Estimated by a model fitted to DFT

[ML-estimated r2SCAN+rVV10] monoclinic HfO2 (11-1) on CuGaO2 (01-12): W_sep = 1.55 J/m2
[ML-estimated r2SCAN+rVV10] MoB2 (01-12) on TaN (10-10) [P-6m2]: W_sep = 2.57 J/m2
[ML-estimated r2SCAN+rVV10] TbMg (100) on NiSi (011): W_sep = 3.42 J/m2
[ML-estimated r2SCAN+rVV10] Gd3NbO7 (010) on Ba3GeO (010): W_sep = 1.32 J/m2
[ML-estimated r2SCAN+rVV10] rutile-type GeO2 (100) with a Pb (001) overlayer (remark: this method failed a lab check: a work of adhesion's change between two substrates): W_sep = 0.47 J/m2
[ML-estimated r2SCAN+rVV10] Fm-3m LaTe(100) on Fm-3m TaN(100): W_sep = 1.24 J/m2
[ML-estimated r2SCAN+rVV10] RbTbSe2 (0001) on Cu2HgSiTe4 (110): W_sep = 0.33 J/m2
[ML-estimated r2SCAN+rVV10] SrY2O4 (100) on CaO2H2 (0001): W_sep = 0.82 J/m2
[ML-estimated r2SCAN+rVV10] CaF2 (110) on Ag2MoO4 (110): W_sep = 0.65 J/m2
[ML-estimated r2SCAN+rVV10] Mo3Ge (111) on NdMg2 (111): W_sep = 3.11 J/m2
[ML-estimated r2SCAN+rVV10] Bi4Si3O12 (100) on KLaO2 (10-14): W_sep = 0.57 J/m2
[ML-estimated r2SCAN+rVV10] NiSi (111) with a Ni (001) overlayer (remark: this method has passed no lab check, and failed one on pairs that react): W_sep = 4.38 J/m2
[ML-estimated r2SCAN+rVV10] MgV2O6 (001) on monoclinic HfO2 (10-1): W_sep = 1.82 J/m2
[ML-estimated r2SCAN+rVV10] ScAl3 (111) on Ag2SeO4 (001) (remark: this method failed a lab check: work of separation): W_sep = 5.14 J/m2
[ML-estimated r2SCAN+rVV10] ZrPtGe (001) on MgSe (100) (remark: this method failed a lab check: work of separation): W_sep = 1.02 J/m2
[ML-estimated r2SCAN+rVV10] CsCuO (110) on cubic HfO2 (111): W_sep = 0.39 J/m2
[ML-estimated r2SCAN+rVV10] CaF2 (110) with a Ce (001) overlayer (remark: this method failed a lab check: a work of adhesion's change between two substrates): W_sep = 0.81 J/m2
[ML-estimated r2SCAN+rVV10] CuAu (101) on Ru7B3 (0001): W_sep = 3.48 J/m2
[ML-estimated r2SCAN+rVV10] Ti2N (111) on CoPt (001): W_sep = 4.82 J/m2
[ML-estimated r2SCAN+rVV10] V2AlC (0001) on Cu (110): W_sep = 4.15 J/m2
[ML-estimated r2SCAN+rVV10] ZrTe3 (001) on Ni3Sn4 (001): W_sep = 0.99 J/m2
[ML-estimated r2SCAN+rVV10] Fd-3m LuIr2(100) on Pna21 ZnSiN2(010) (remark: this method failed a lab check: work of separation): W_sep = 2.88 J/m2
[ML-estimated r2SCAN+rVV10] AuZn (100) on Mo2N (001): W_sep = 3.4 J/m2
[ML-estimated r2SCAN+rVV10] Au (100) on MgSc2S4 (100) (remark: this method failed a lab check: work of separation): W_sep = 0.91 J/m2
[ML-estimated r2SCAN+rVV10] Cmcm Y3Ge4(001) on Pnma YCrO3(001) (remark: this method failed a lab check: work of separation): W_sep = 1.88 J/m2
[ML-estimated r2SCAN+rVV10] PtF4 (110) on MgF2 (110): W_sep = 0.57 J/m2
[ML-estimated r2SCAN+rVV10] Zr(0001) on Ta2C(0001) (anti-CdI2 structure) (remark: this method has passed no lab check, and failed one on pairs that react): W_sep = 4.59 J/m2
[ML-estimated r2SCAN+rVV10] B-terminated TiB2 (0001) with a TiN (001) overlayer (remark: this method has passed no lab check, and failed one on pairs that react): W_sep = 2.77 J/m2
[ML-estimated r2SCAN+rVV10] Sr-terminated SrMoO3 (001) with an Ir (001) overlayer (remark: this method has passed no lab check, and failed one on pairs that react): W_sep = 1.83 J/m2
[ML-estimated r2SCAN+rVV10] Zr9S2 (101) on Cu3Sn (100): W_sep = 3.01 J/m2
[ML-estimated r2SCAN+rVV10] MgCu2 (111) on Sb2Te3 (0001) (remark: this method failed a lab check: work of separation): W_sep = 1.13 J/m2
[ML-estimated r2SCAN+rVV10] BaNbO3 (110) on CrSb (10-10): W_sep = 1.41 J/m2